Task: estimate the ML-DFT (r2SCAN) result for cubic Ni2MnAl (Fm-3m).
Answer: average linear thermal expansivity at T = 300 K 11 ppm/°C

Q: What does ML-DFT (r2SCAN) give for rhombohedral Li8SbNb7O24 (R3)?
A: The average linear thermal expansivity at T = 300 K is 12 ppm/°C.

Q: What does ML-DFT (r2SCAN) give for orthorhombic Y2ZnGe3 (Pnma)?
A: The average linear thermal expansivity at T = 300 K is 13 ppm/°C.

Task: estimate the ML-r²SCAN, quasi-harmonic to first order result for cubic Sr4Al6Ga6Ru (F-43m).
Answer: direction-averaged linear expansion coefficient α_L(300 K) computed with the r2SCAN functional 17 ppm/°C

Task: estimate the ML-DFT (r2SCAN) result for tetragonal Sr5La2Cu2Ir2O15 (P-4m2).
Answer: average linear thermal expansivity at T = 300 K 11 ppm/°C

Task: estimate the ML-r²SCAN, quasi-harmonic to first order result for tetragonal BaCN2 (I-42d).
Answer: direction-averaged linear expansion coefficient α_L(300 K) computed with the r2SCAN functional 13 ppm/°C

Task: estimate the ML-DFT (r2SCAN) result for orthorhombic Sr5Nb2O10 (Cmc2_1).
Answer: average linear thermal expansivity at T = 300 K 10 ppm/°C

Q: What does ML-DFT (r2SCAN) give for monoclinic Ba6Ir13Ga4 (C2)?
A: The average linear thermal expansivity at T = 300 K is 9 ppm/°C.